Approximate values: calculated results with some random noise added.

This section concerns Fm-3m PbSe(100) on I4/mcm RbN3(001), whose CBO (PbSe relative to RbN$_3$) in approximate r2SCAN+rVV10 with HSE06 band edges is about -3.16 eV.
For cubic SiGe(110) grown on cubic InAs(110), the CBO (SiGe relative to InAs) at the approximate r2SCAN+rVV10 with HSE06 band edges level of theory is 1.55 eV.
In the case of F-43m AlAs(110) on P63/mmc InGaO3(11-20), the CBO (AlAs relative to InGaO$_3$) from approximate r2SCAN+rVV10 with HSE06 band edges is 1.50 eV.
We consider Pnma Ca2GeO4(100) on I4/mmm Bi2O2Se(112), for which the approximate r2SCAN+rVV10 with HSE06 band edges CBO (Ca$_2$GeO$_4$ relative to Bi$_2$O$_2$Se) is 2.6 eV.
With approximate r2SCAN+rVV10 with HSE06 band edges, the CBO (LaBO$_3$ relative to Ba$_4$As$_2$O) for orthorhombic LaBO$_3$(101) grown on tetragonal Ba$_4$As$_2$O(001) is 2.0 eV.
Density functional theory with approximate r2SCAN+rVV10 with HSE06 band edges puts the CBO (Bi$_4$Ge$_3$O$_{12}$ relative to LaAlO$_3$) for cubic Bi$_4$Ge$_3$O$_{12}$(110) grown on rhombohedral LaAlO$_3$(11$\bar{2}$0) at about -1.83 eV.
The approximate r2SCAN+rVV10 with HSE06 band edges CBO (MnTe relative to AsS$_2$) for hexagonal MnTe(10$\bar{1}$2) grown on monoclinic AsS$_2$(100) is 0.33 eV.
For a system consisting of monoclinic YNbO$_4$(010) grown on trigonal TiS$_2$(0001), the approximate r2SCAN+rVV10 with HSE06 band edges CBO (YNbO$_4$ relative to TiS$_2$) is about 2.04 eV.
Within the approximate r2SCAN+rVV10 with HSE06 band edges approximation, the CBO (C relative to HfSiO$_4$) for Fd-3m C(111) on I41/amd HfSiO4(101) takes the value about -0.5 eV.
Next is cubic MgO(100) grown on hexagonal CuAlO$_2$(10$\bar{1}$0), where approximate r2SCAN+rVV10 with HSE06 band edges puts the CBO (MgO relative to CuAlO$_2$) at 3.3 eV.
At the approximate r2SCAN+rVV10 with HSE06 band edges level, the CBO (Ba$_5$Sb$_4$ relative to YNiBi) for Cmce Ba5Sb4(100) on F-43m YNiBi(100) is about -0.23 eV.
